Estimates, from a fitted model

Columns: ML-estimated coefficient of thermal conductivity [W/(m K)]; ML-estimated average atomic volume [Å³]; ML-estimated enthalpy of formation ΔH_f [eV/atom]; ML-estimated shear modulus [GPa]; ML-estimated highest phonon frequency [cm-1]
CsF$_3$ | 0.74 21 -1.5 5.7 590
HoB0.4Rh0.6O3 | 3.09 11.2 -2.8 76 1000
PdBiMg | 43.4 22 -0.47 26.2 210
YTeBi | 14.6 29 -1.2 33.2 160
Nd$_3$NaK$_3$F$_{13}$ | 1.56 15.4 -3.9 24.4 460
Zn3Ge2Te6 | 1.84 29 -0.34 16.1 250
Ga$_3$FeN$_4$ | 27.3 11.4 -0.54 90 710
SnMgP$_2$ | 7.8 25 -0.42 28.4 370